Estimates for ideal, clean interfaces

With ML-r²SCAN+rVV10, we obtain for Fm-3m TiC(100) on P-62m TaN(10-10) a W_sep of 2.79 J/m^2.
Calculations on a ThTe(100)/BiOI(001) stack with ML-r²SCAN+rVV10 (remark: this method failed a lab check: work of separation) yield a W_sep of 1.45 J/m^2.
Calculations on Pm-3m YbHg(110) on C2/m CuAl(001) with ML-r²SCAN+rVV10 yield a W_sep of 2.47 J/m^2.
With ML-r²SCAN+rVV10, we obtain for a BaPdS₂(110)/AlP(110) stack a W_sep of 0.6 J/m^2.
Calculations on the BaO-terminated cubic perovskite-type BaTiO₃(001)/Ce(001) interface with ML-r²SCAN+rVV10 (remark: this method failed a lab check: a work of adhesion's change between two substrates) yield a W_sep of 1.08 J/m^2.
Calculations on Cmcm Sr3Sn2O7(100) on P4/nmm BiOI(001) with ML-r²SCAN+rVV10 yield a W_sep of 0.36 J/m^2.
With ML-r²SCAN+rVV10, we obtain for Fd-3m PrMg2(100) on P63/mmc Zr(10-11) a W_sep of 2.39 J/m^2.
Calculations on a Ta₄N₅(100)/ThNi₂(10-11) stack with ML-r²SCAN+rVV10 yield a W_sep of 2.61 J/m^2.
Calculations on a Ta₃B₂(100)/La₂O₂S(01-11) stack with ML-r²SCAN+rVV10 (remark: this method failed a lab check: work of separation) yield a W_sep of 1.58 J/m^2.
Calculations on a δ-NbN(100)/HfC(100) stack with ML-r²SCAN+rVV10 yield a W_sep of 1.61 J/m^2.
With ML-r²SCAN+rVV10, we obtain for I-42m Cu2ZnGeS4(001) on Cmc21 Ca3Ti2O7(110) a W_sep of 0.85 J/m^2.
With ML-r²SCAN+rVV10, we obtain for a ScGe(001)/Ag₂ZnSiS₄(010) stack (remark: this method failed a lab check: work of separation) a W_sep of 1 J/m^2.
With ML-r²SCAN+rVV10, we obtain for a TbZn(110)/K₂O(111) stack (remark: this method failed a lab check: work of separation) a W_sep of 0.87 J/m^2.
Calculations on Pnnm CuSe2(001) on Pnma Nb2C(100) with ML-r²SCAN+rVV10 yield a W_sep of 3.5 J/m^2.
Calculations on Pn-3m Ag2O(110) on I-42d AgAlTe2(101) with ML-r²SCAN+rVV10 yield a W_sep of 1.16 J/m^2.
With ML-r²SCAN+rVV10, we obtain for Pbam Ru5Si3(010) on P63/mmc InSe(0001) (remark: this method failed a lab check: work of separation) a W_sep of 0.82 J/m^2.
With ML-r²SCAN+rVV10, we obtain for a Dy₂O₂Te(101)/RbPrSe₂(0001) stack a W_sep of 0.43 J/m^2.
Calculations on a BaPd(010)/BaS(100) stack with ML-r²SCAN+rVV10 (remark: this method failed a lab check: work of separation) yield a W_sep of 0.83 J/m^2.
Calculations on a Ti(0001)/Cu₂SnTe₃(101) stack with ML-r²SCAN+rVV10 yield a W_sep of 2.61 J/m^2.
With ML-r²SCAN+rVV10, we obtain for F-43m ScAuSn(110) on Fm-3m K2O(110) a W_sep of 2.09 J/m^2.
Calculations on Pm-3m HoMg(110) on Fm-3m NaBr(100) with ML-r²SCAN+rVV10 (remark: this method failed a lab check: work of separation) yield a W_sep of 0.38 J/m^2.
Calculations on Fd-3m ScNi2(111) on Im-3m Li(111) with ML-r²SCAN+rVV10 yield a W_sep of 2.38 J/m^2.
Calculations on an YCu₅(0001)/In₂Ge₂O₇(010) stack with ML-r²SCAN+rVV10 (remark: this method failed a lab check: work of separation) yield a W_sep of 2.66 J/m^2.
With ML-r²SCAN+rVV10, we obtain for a Ta₂C(10-10)/TiSb₂(110) stack a W_sep of 3.43 J/m^2.
Calculations on R-3m Bi2Te2Se(0001) on Ama2 Sr2GeSe4(100) with ML-r²SCAN+rVV10 yield a W_sep of 0.29 J/m^2.
Calculations on a PdGe(011)/PtGe(011) stack with ML-r²SCAN+rVV10 yield a W_sep of 2.54 J/m^2.
Calculations on the wolframite-type ZnWO₄(010)/CuAu(101) interface with ML-r²SCAN+rVV10 (remark: this method failed a lab check: a work of adhesion's change between two substrates) yield a W_sep of 0.76 J/m^2.
With ML-r²SCAN+rVV10, we obtain for a SrHg(110)/Bi(01-12) stack a W_sep of 1.22 J/m^2.
Calculations on an Ag(111)/Hf₅Ge₃(0001) stack with ML-r²SCAN+rVV10 yield a W_sep of 2.57 J/m^2.
Calculations on a TiSi₂(001) (Cmcm)/cubic CdS(110) stack with ML-r²SCAN+rVV10 (remark: this method failed a lab check: work of separation) yield a W_sep of 0.94 J/m^2.
Calculations on an YMg(110)/MgS(100) stack with ML-r²SCAN+rVV10 (remark: this method failed a lab check: work of separation) yield a W_sep of 1.02 J/m^2.
Calculations on P21/m Pt6Si5(001) on Fm-3m LaSb(100) with ML-r²SCAN+rVV10 yield a W_sep of 1.95 J/m^2.